compound  space group  functional  ω$_{p}$ [eV]
AgCr$_{2}$Te$_{4}$  Fd-3m, cubic  ML-r2SCAN+rVV10  2.54
Sr3PdZn3  C2/m  ML-DFT (r2SCAN)  3.02
TaV3Ru6  P21/m  ML-DFT (r2SCAN)  2.59
Hf$_{6}$FeRu$_{5}$  Immm, orthorhombic  ML-DFT (r2SCAN)  3.64
Sn$_{3}$Co  Pmmn, orthorhombic  ML-DFT (r2SCAN)  3.91
MgNi6In8  R-3  ML-DFT (r2SCAN)  4.64
CaLuZn13Pd9  Cmcm  ML-DFT (r2SCAN)  4.39
ScTi$_{3}$Si$_{2}$  P6/mmm, hexagonal  ML-DFT (r2SCAN)  2.90
Si2MgCu3Sn4  R3m  ML-DFT (r2SCAN)  5.60
Ac$_{2}$Y$_{8}$AgSe$_{3}$O$_{5}$  R3, rhombohedral  ML-DFT (r2SCAN)  1.71
V$_{42}$SnGe$_{7}$P$_{10}$  P3m1, trigonal  ML-DFT (r2SCAN)  1.81
MnCoRuIn  F-43m, cubic  ML-DFT (r2SCAN)  3.15